Estimates, from a fitted model

For each compound: ML-estimated Youngs modulus [gigapascals]; ML-estimated melting point [K]; ML-estimated thermal conductivity k [W m⁻¹ K⁻¹]; ML-estimated formation enthalpy [eV/atom]; ML-estimated maximum zone-centre phonon frequency [cm⁻¹]
V2NiH12O12 = 53, 621, 1.82, -1.4, 3024
Pt3Si = 180, 1560, 5.4, -0.59, 360
Ta8Ti2C9N (Fm-3m) = 500, 3368, 26.0, -0.8, 771
DySbS = 100, 1781, 13.3, -1.6, 265
Mo0.5Sb0.5O0.96 (Fm-3m, #225) = 100, 1409, 17.0, -1.4, 653
Y6MgAl7Fe2As4 (P4/mbm, #127) = 140, 1666, 2.51, -0.8, 358
AlFe2Au0.06B1.94 = 260, 1617, 17.0, -0.35, 875
Ta0.33Fe0.067Ho0.268Al0.335 = 150, 1709, 5.2, -0.32, 334
BaFe2H2La2S7 = 67, 1302, 1.10, -1.5, 987
Al0.06Ho1.94O3 (Ia-3, #206) = 180, 2638, 7.0, -3.9, 634
C2H6Co = 38, 433, 5.7, -0.05, 3163
PO2 = 44, 613, 5.0, -2.2, 1339
Cr0.54Ta0.22V0.096W0.144C = 430, 2270, 13.5, -0.24, 786
Nb0.36Ti2.64AlC2 = 300, 2445, 22.6, -0.8, 673
Ti3Si0.1Ge0.9C2 = 320, 2475, 35.1, -0.9, 674
Ta8Ti2Ge9N = 280, 2043, 6.5, -0.52, 445
Zr0.88In0.12 = 110, 1784, 11.9, -0.19, 201
SnRh5 = 240, 1797, 22.7, -0.17, 239
Ti0.69Zr0.31Si2 (P6/mmm) = 260, 1865, 36.5, -0.63, 433
CaGe3Te4 = 56, 985, 1.05, -0.51, 183
Ge0.98As0.02O = 70, 1013, 4.18, -1.4, 635
Hf0.27Zr0.73B2 = 523, 3485, 105, -1.1, 809
Ba2La5NbAl4O18 = 170, 2067, 1.95, -3.6, 820
V0.3Al1.7 = 170, 1326, 16.1, -0.17, 399